Surrogate-model predictions

## 4H-SiC (space group P6_3mc), vacancy-mediated gold diffusion on the silicon sublattice, q=+1
ML-predicted DFT (r2SCAN) results
migration barrier: 4.22 eV

## diamond-cubic Si (space group Fd-3m), vacancy-mediated vanadium diffusion on the silicon sublattice, q=+2
estimated hybrid DFT (HSE06) results
migration barrier: 1.95 eV

## zinc-blende BAs (space group F-43m), vacancy-mediated beryllium diffusion on the boron sublattice, q=-4
ML-predicted DFT (r2SCAN) results
migration barrier: 3.4 eV

## ordered crystalline InGaZnO4 (space group P2/m), interstitial arsenic diffusion, q=+1
ML-estimated DFT (r2SCAN) results
migration barrier: 0.84 eV